# Machine-learning estimates for real and hypothetical materials

Calculations on MnBiLi4O6 (space group C2, No. 5) with ML-r²SCAN+U yield an electron band mass of 1.0 mₑ. Calculations on the aluminum–zinc anti-site defect pair in Al2Zn15Sc2 (space group R-3m, No. 166) (charge: 0) with ML-r2SCAN yield a defect formation energy E_form of a closely spaced antisite pair of -0.1 eV.